Estimated by a model fitted to DFT

Interstitial chromium (Cr$_{i}$) diffusion in cubic yttrium aluminum oxide Y$_{3}$Al$_{5}$O$_{12}$ in Ia-3d, #230 (garnet, charge state +2) was studied in surrogate r2SCAN, where its migration barrier equals 0.88 eV. Mn on Y's site next to N on O's site in cubic Y2O3 in Ia-3 was studied in ML-estimated HSE06 (remark: shallow levels aren't counted), where its (4+/5+) level's depth below the conduction band minimum equals 5.38 eV.